crystal, space group, theory, result
BaGeN2, "Cmce, no. 64", "ML-r²SCAN, averaged at 300 K, over all directions", mean hole mass 1.3 mₑ
Rb2SrSi2O6, "R-3m, no. 166", ML-r2SCAN meta-GGA, hole mass 2.5 m_e
MnK2Br4, "P21/c, no. 14", ML-r²SCAN+U+rVV10, hole mass 7 m_e
C8H12N6NiO2S2, "P21/c, no. 14", "ML-r²SCAN+rVV10, without spin-orbit coupling, averaged at 300 K, over all directions", mean hole mass 6 mₑ
Cd2Ta10Mg3O23, "P-3m1, no. 164", "ML-r²SCAN, without spin-orbit coupling, averaged at 300 K, over all directions", mean hole mass 4 mₑ
CuCsF3, "I4/mcm, no. 140", ML-r²SCAN+U, hole mass 5 m_e
CePbRa2O6, "R-3, no. 148", ML-r2SCAN meta-GGA, hole mass 1.5 m_e
Er2BaC3O10, "P21/m, no. 11", ML-r2SCAN meta-GGA, hole mass 4 m_e